compound	space group	case	functional	remark	result
Sr2MgSn9	P4/mmm	-	ML-r2SCAN	-	interconnect figure of merit ρλ 21.1 ×10⁻¹⁶ Ω m²
AgFe(SO4)2	No. 6	-	ML-r2SCAN+U	-	mean-field estimate of the ordering temperature 45 K
Ba2IrPt3Ge4 (barium iridium platinum germanide)	No. 115	-	ML-r2SCAN	-	DOS at E_F with SOC 0.485 per eV per atom
V3Zn	C2/m	-	ML-r2SCAN	-	interband ε_2 at 3 eV 21.5
Zr8Ir11	Imm2	-	ML-r2SCAN	-	Young's modulus E 197 GPa
MgIrSbS2	No. 29	-	ML-r2SCAN+rVV10	-	net magnetic moment μ 0.000 Bohr magnetons per atom
YGa3O6	P63/mmc	interstitial H, in the growth that favours it most	ML-r2SCAN with HSE06 band edges	further charges may be stable	formation energy in the +1 charge state with the Fermi level at the valence band maximum -1.90 eV
Na2HgGe2Se6	Cc	-	ML-r2SCAN	-	r2SCAN gap without SOC 1.66 eV
Rh-Al compound Rh2Al3	No. 12	-	ML-r2SCAN	-	bulk modulus B 171 GPa
Sr2MnWN4 (strontium manganese tungsten nitride)	No. 59	-	ML-HSE06	-	estimated E_g (direct) 2.24 eV
β-Pd2As	-	-	ML-r2SCAN	-	reflectance at 550 nm 54.5 %
Ti3AlC(110) (Pm-3m)/NiSi2(111) (Fm-3m) junction	-	-	ML-r2SCAN+rVV10	-	shortest interfacial contact distance 2.43 angstrom
Ca3Sc2Ge3O12	Ia-3d	-	ML-r2SCAN	-	atomic volume 12.2 A^3/atom
AcPaRe2O8	I-4	-	ML-r2SCAN+U	-	energy separation to the next valence band of the same spin 0.046 eV
Ba(110) coating on BeAl2O4(101) (olivine structure)	-	-	ML-r2SCAN+rVV10	this method failed a lab check	adhesion energy W_ad (capped at twice the metal's surface energy) 0.80 J/m²
La2SeS2	No. 36	-	ML-r2SCAN+rVV10	-	elastic constant C13 47 GPa